# Estimates from a network trained on simulations for real and hypothetical materials (not first-principles results)

[ML-r²SCAN+rVV10] K₂Cd₃Br₈ [#12] (remark: without LO-TO splitting): top zone-centre optical mode = 176 1/cm
[ML-r2SCAN] Ba₂Li₂TeSF₂ [#99] (remark: without LO-TO splitting): top zone-centre optical mode = 357 1/cm
[ML-r²SCANh] chalcopyrite BeGeAs₂ (remark: without LO-TO splitting): top zone-centre optical mode = 550 1/cm
[ML-r2SCAN] SrPd₂F₁₁ [#140] (remark: without LO-TO splitting): top zone-centre optical mode = 654 1/cm